At the ML-HSE level, Mg3BO7SiH (P2_1, No. 4) shows a magnetic moment per atom of 0.000 μB per atom.
At the ML-r²SCAN level, CuGa2O4 (P4122) shows a magnetic moment per atom of 0.001 μB per atom.